# Machine-learning estimates (not first-principles results)

ML-DFT-r2SCAN run on MgTi2Pd9 (P4/mmm) finished: imaginary part of the dielectric function at 633 nm = 42
ML-DFT-r2SCAN run on SmTaO4 (samarium tantalate) (C2/c), temperature: 300 K finished: heat-capacity-weighted relative anharmonic linewidth (% of phonon frequency) = 2.3
ML-r2SCAN+rVV10 run on Sn4Se3S (Pm) finished: spin-orbit-corrected formation energy per atom = -0.5 eV/atom
ML-DFT-r2SCAN run on Pt7MgGe2 (I4/mmm) finished: stiffness matrix element C13 = 163 GPa